1. film of ScGa3 on c-BN (001): ML-r²SCAN interfacial energy per unit area (γ_int) 3.05 J m-2
2. Ca on GaSb(110): ML-r²SCAN interfacial energy per unit area (γ_int) -2.90 J m-2